Task: estimate the ML-DFT (r2SCAN) result for amorphous Y82Co13Nb5 oxide (remark: a learned potential made the glass).
Answer: static k value 19.0

Q: What does ML-DFT (r2SCAN) give for the (10-12) hexagonal Zr2SiC surface (P63/mmc)?
A: The workfunction is 3.23 eV.

Task: estimate the ML-r2SCAN+U result for triclinic CdZr2Mg2RaC2O12 (P1).
Answer: average linear thermal expansion coefficient at 300 K 8.6 10⁻⁶/K

Task: estimate the ML-DFT (r2SCAN) result for triclinic AgTi2Y2NaO8 (P-1).
Answer: optical dielectric constant calculated with r2SCAN 4.36

Task: estimate the ML-DFT (r2SCAN) result for half-Heusler NiZrSb.
Answer: bulk modulus B 135 GPa

Q: What does ML-DFT (r2SCAN) give for Hf2SnSi (Amm2)?
A: The free-carrier plasma frequency is 3.26 eV.

Q: What does ML-r2SCAN+rVV10 with HSE06 band edges give for Cmc21 Y3GaO6(110) on Pnma Sr2Ge(001)?
A: The valence band lineup (Y3GaO6 measured from Sr2Ge) is -4.31 eV.

Task: estimate the ML-r2SCAN+rVV10 result for the (101) surface of orthorhombic RbVCl6 (rubidium vanadium chloride) (Cmme).
Answer: VBM depth below vacuum 7.38 eV

Task: estimate the ML model of the study of a defect (r2SCAN, against HSE06's band edges) result for Pm incorporated on the Sb sublattice (Pm(Sb)) in trigonal SrCa2Sb2 (strontium calcium antimonide) (P-3m1) (remark: further charges may be stable).
Answer: E_f(defect) at EF = (EV + EC)/2 for the most favorable chemical potentials 2.74 eV

Q: What does ML-r2SCAN+rVV10 give for glassy Se-As-S (22 at.% As and 15 at.% S, balance Se) (remark: a learned potential made the glass)?
A: The elastic modulus is 12.7 GPa.

Q: What does ML-r2SCAN+U+rVV10 give for Sb3Mn4O12(NO3) (P312)?
A: The effective hole mass is 5.5 mₑ.

Task: estimate the ML-HSE06, on the structure from r2SCAN+U result for rhombohedral HfFeBiSrO6 (R3).
Answer: optical permittivity ε_opt 4.96

Task: estimate the ML-r2SCAN+rVV10 result for P4/nmm WO3(001) on F-43m ZnSe(110) (remark: this method failed a lab check).
Answer: work of separation (WoS) 0.29 J/m2

Q: What does an ML model of a dielectric-dependent hybrid+SOC give for β-AlIn0.25Ga0.75O3/β-Al0.25In0.25Ga1.5O3 on β-AlGaO3(−201) (remark: this method failed a lab check)?
A: The conduction band lineup (β-Al0.25In0.25Ga1.5O3 measured from β-AlIn0.25Ga0.75O3) is -0.54 eV.

Task: estimate the ML-GW (G₀W₀@r2SCAN) result for triclinic Mo4ScMg4Sr6NaO24 (P-1).
Answer: estimated band-gap energy 3.96 eV

Q: What does ML-DFT (r2SCAN) give for molybdenum containing dissolved magnesium at 800 kelvin?
A: The GB segregation free energy is -0.49 eV.

Q: What does ML-r2SCAN with HSE06 band edges give for interstitial Li in Ga2O3 (C2/m) (remark: further charges may be stable)?
A: The E(0/+1) - E_VBM is 4.19 eV.

Q: What does ML-r2SCAN+rVV10 give for Ir(001) on Nb2O5(111) (B-type pentoxide structure) (remark: this method failed a lab check)?
A: The interfacial cleavage energy is 1.40 J/m2.

Q: What does ML-r2SCAN+rVV10 with HSE06 band edges give for the tetragonal ZnSiAs2(100)/rhombohedral TlSbTe2(10-14) interface?
A: The valence band lineup (ZnSiAs2 measured from TlSbTe2) is -0.43 eV.

Task: estimate the ML-hybrid DFT (HSE06) result for trigonal KRbSn2Sb2 (potassium rubidium tin antimonide) (P3m1).
Answer: estimated band-gap energy 0.69 eV

Q: What does ML-DFT (r2SCAN) give for rhombohedral ordered NiIn0.6Ga0.4 (R-3m)?
A: The shear elastic modulus is 51 GPa.

Task: estimate the ML-r2SCAN+rVV10 with HSE06 band edges result for Mg incorporated on the Y sublattice (Mg(Y)) in trigonal CuYPo2 (P3m1) (in the growth that favours it most) (remark: further charges may be stable).
Answer: defect formation energy at mid-gap -0.01 eV

Q: What does ML-r2SCAN on a learned potential's paths give for Al migration by the interstitial mechanism in Cu3AlAs2 (Cm) (path: the easiest)?
A: The migration energy is 0.54 eV.

Task: estimate the ML-DFT (r2SCAN) result for the amorphous HfO2–crystalline NiRh interface, interfacial oxygen 7 nm⁻² (remark: a learned potential made the glass; this method failed a lab check).
Answer: effective work function 5.84 eV

Task: estimate the ML-hybrid DFT (HSE06) result for monoclinic BIr3S4F10 (Cm).
Answer: estimated band-gap energy 2.13 eV

Q: What does ML-r2SCAN+rVV10 give for glassy Ta-W-La-O (cation ratio Ta:W:La = 61:20:19) (remark: a learned potential made the glass)?
A: The per-atom formation energy is -2.99 eV atom⁻¹.

Task: estimate the ML-r2SCAN+rVV10 result for tetragonal ZnNaPSe4 (I-4).
Answer: effective mass of electrons 1.22 mₑ

Task: estimate the ML-r2SCAN+rVV10 with HSE06 band edges result for the Nb2O5(111) (B-type pentoxide structure)/CuPd(110) interface.
Answer: barrier height ΦBn 0.74 eV

Q: What does ML-DFT (r2SCAN) give for orthorhombic Ta2Ir3Rh3 intermetallic (Pmmm)?
A: The estimated band-gap energy is 0.00 eV.

Q: What does ML-DFT (r2SCAN) give for a neutral vacant Ga site (Va(Ga)) in defect stannite Ga2HgS4 (Ga-rich)?
A: The energy of formation is 4.66 eV.

Task: estimate the ML-DFT (r2SCAN) result for the amorphous ZrO2–largely disordered W3Ru interface (remark: a learned potential made the glass).
Answer: unrelaxed interfacial separation energy per unit area 3.21 J/m2

Q: What does ML-hybrid DFT (HSE06) give for orthorhombic MgScPtSe4 (magnesium scandium platinum selenide) (Imma)?
A: The estimated band-gap energy is 0.00 eV.